Surrogate-model predictions for possibly hypothetical materials (not first-principles results)

When (SrO)0.82(CaO)0.18 glass is calculated with ML-r²SCAN+rVV10 (remark: a learned potential made the glass), the density ρ is 4.15 g/cm^3. When (TeO2)0.72(HfO2)0.28 glass is calculated with ML-r²SCAN+rVV10 (remark: a learned potential made the glass), the density ρ is 6.23 g/cm^3. We ran ML-r²SCAN+rVV10 on amorphous Ga47As37Sn16 oxide (remark: a learned potential made the glass) and found that its density ρ is 5.00 g/cm^3. When glassy Fe70Co22As3P5 (at.%) is calculated with ML-r2SCAN meta-GGA (remark: a learned potential made the glass), the density ρ is 7.75 g/cm^3. When amorphous Mo88In12 oxide is calculated with ML-r²SCAN+rVV10 (remark: a learned potential made the glass), the density ρ is 4.81 g/cm^3. When amorphous Te84Nb16 oxide is calculated with ML-r²SCAN+rVV10 (remark: a learned potential made the glass), the density ρ is 5.43 g/cm^3. When amorphous Ta46Ti40Al14 oxide is calculated with ML-r²SCAN+rVV10 (remark: a learned potential made the glass), the density ρ is 5.87 g/cm^3. We ran ML-r²SCAN+rVV10 on amorphous Nb48Si44P8 oxide (remark: a learned potential made the glass) and found that its density ρ is 3.16 g/cm^3. When (TiO2)0.81(La2O3)0.125(Nb2O5)0.065 glass is calculated with ML-r²SCAN+rVV10 (remark: a learned potential made the glass), the density ρ is 4.66 g/cm^3. When amorphous Hf73Nb27 oxide is calculated with ML-r²SCAN+rVV10 (remark: a learned potential made the glass), the density ρ is 8.01 g/cm^3. When Nb22Sb12Se66 glass (at.%) is calculated with ML-r²SCAN+rVV10 (remark: a learned potential made the glass), the density ρ is 4.96 g/cm^3. When HfO₂/Ta₂O₅-doped Y₂O₃ glass (14.8 mol% HfO₂ and 3.7 mol% Ta₂O₅) is calculated with ML-r²SCAN+rVV10 (remark: a learned potential made the glass), the density ρ is 5.66 g/cm^3. We ran ML-r²SCAN+rVV10 on (Al2O3)0.367(TiO2)0.417(Bi2O3)0.072(ZrO2)0.144 glass (remark: a learned potential made the glass) and found that its density ρ is 4.41 g/cm^3. We ran ML-r²SCAN+rVV10 on amorphous Zn32In29Si20Mg19 oxide (remark: a learned potential made the glass) and found that its density ρ is 4.92 g/cm^3. We ran ML-r²SCAN+rVV10 on amorphous Ca72Ti28 oxide (remark: a learned potential made the glass) and found that its density ρ is 3.19 g/cm^3. We ran ML-r²SCAN+rVV10 on amorphous Ti86Y14 oxide (remark: a learned potential made the glass) and found that its density ρ is 4.16 g/cm^3. When amorphous Ge46B32Ga15Fe7 oxide is calculated with ML-r²SCAN+rVV10 (remark: a learned potential made the glass), the density ρ is 3.44 g/cm^3. When amorphous Mo49Ge30Ca21 oxide is calculated with ML-r²SCAN+rVV10 (remark: a learned potential made the glass), the density ρ is 4.37 g/cm^3. We ran ML-r²SCAN+rVV10 on (Al2O3)0.212(SiO2)0.4(HfO2)0.388 glass (remark: a learned potential made the glass) and found that its density ρ is 4.98 g/cm^3. We ran ML-r2SCAN meta-GGA on amorphous W39Mo22Cu14Si25 (remark: a learned potential made the glass) and found that its density ρ is 12.36 g/cm^3. When Al0.51Si0.29Nb0.2O0.81N0.69 glass is calculated with ML-r²SCAN+rVV10 (remark: a learned potential made the glass), the density ρ is 3.63 g/cm^3. When In19As15Se66 glass (at.%) is calculated with ML-r²SCAN+rVV10 (remark: a learned potential made the glass), the density ρ is 4.94 g/cm^3. When (Al2O3)0.854(B2O3)0.087(HfO2)0.058 glass is calculated with ML-r²SCAN+rVV10 (remark: a learned potential made the glass), the density ρ is 3.36 g/cm^3. We ran ML-r²SCAN+rVV10 on (ZrO2)0.8(SiO2)0.2 glass (remark: a learned potential made the glass) and found that its density ρ is 4.88 g/cm^3. We ran ML-r²SCAN+rVV10 on Al4Sb19Se10S67 glass (at.%) (remark: a learned potential made the glass) and found that its density ρ is 3.29 g/cm^3. When glassy Co39W30Fe26Ta5 (at.%) is calculated with ML-r2SCAN meta-GGA (remark: a learned potential made the glass), the density ρ is 13.12 g/cm^3. When (Ta2O5)0.315(Y2O3)0.26(HfO2)0.425 glass is calculated with ML-r²SCAN+rVV10 (remark: a learned potential made the glass), the density ρ is 7.65 g/cm^3. We ran ML-r²SCAN+rVV10 on amorphous Nb7Sr41S52 (remark: a learned potential made the glass) and found that its density ρ is 4.01 g/cm^3. We ran ML-r²SCAN+rVV10 on (ZrO2)0.565(TiO2)0.305(Al2O3)0.13 glass (remark: a learned potential made the glass) and found that its density ρ is 4.65 g/cm^3. We ran ML-r²SCAN+rVV10 on amorphous Zr86Si12Cu2 oxide (remark: a learned potential made the glass) and found that its density ρ is 5.16 g/cm^3. We ran ML-r²SCAN+rVV10 on (ZnO)0.621(Ga2O3)0.143(Al2O3)0.099(WO3)0.137 glass (remark: a learned potential made the glass) and found that its density ρ is 5.35 g/cm^3. We ran ML-r²SCAN+rVV10 on amorphous Sb22As6Te72 (remark: a learned potential made the glass) and found that its density ρ is 5.82 g/cm^3.